Estimated by a model fitted to DFT

- ferroelectric orthorhombic HfO2, substitutional Ta on the Hf site and Lu substituting for Hf on neighbouring sites: ML-predicted HSE06 complex binding energy for total charge -4 -0.24 eV
- 4H-SiC, nearest-neighbour pair of Sc at a site normally held by Si and Mn at a site normally held by Si: estimated HSE06 binding energy of the pair in charge state -2 -0.44 eV
- diamond, Lu on C's site next to interstitial Co: ML-HSE06 binding energy (attraction positive) for Lu_C(-1) + Co_i(+1) → Lu_C–Co_i(0) 2.35 eV
- rutile TiO2, one O atom in place of a host Ti atom directly beside the Cl-on-O substitution: ML-HSE06 binding energy, neutral complex from neutral partners 1.95 eV
- HfZrO4 in Pc, complex of a Na_Zr substitution and Sr substituting for Zr, an ordered alloy: ML-HSE06 binding energy evaluated at the conduction band's bottom -0.77 eV
- bulk hexagonal BN, extra, interstitial Li atom beside a Br_N substitution: ML-predicted HSE06 charge-conserving binding energy for Br_N(0) + Li_i(0) → Br_N–Li_i(0) 1.38 eV
- bixbyite In2O3, P on O's site next to Sn on In's site: estimated HSE06 binding energy with pair and constituents neutral 1.29 eV
- wurtzite GaN, Cl at a N site beside Cd at a Ga site: ML-HSE06 association energy for Cd_Ga(-1) + Cl_N(+2) → Cd_Ga–Cl_N(+1) 1.36 eV
- diamond cubic Si in Fd-3m, complex of Mn substituting for Si and a Sb_Si substitution: surrogate HSE06 binding energy (positive if they attract) (Fermi level at mid-gap) 0.32 eV
- alpha-Al2O3 in R-3c, nearest-neighbor pair of a Zn atom occupying an Al site and Li at an Al site: surrogate HSE06 charge-conserving binding energy for Li_Al(-1) + Zn_Al(-1) → Li_Al–Zn_Al(-2) -0.07 eV
- InGaZnO4 in P2/m, missing Zn atom beside B replacing a Ga atom, an ordered alloy: ML-predicted HSE06 neutral-state association energy 0.49 eV
- zinc-blende GaSb, K on Ga's site next to a vacancy of Sb: ML-HSE06 Fermi-level-dependent binding energy at the valence band's top 1.67 eV
- α-quartz SiO2, Be at a site normally held by Si next to Re at a site normally held by Si: ML-HSE06 binding energy when E_F lies at the conduction band's bottom -1 eV
- 2H-WS2 in P63/mmc, nearest-neighbour pair of an extra Cl atom between lattice sites and the Li interstitial: ML-predicted HSE06 neutral binding energy 1.07 eV
- cuprite (Cu2O), S substituting for O as a nearest neighbour of substitutional Ag on the Cu site: ML-estimated HSE06 binding energy of the neutral pair 0 eV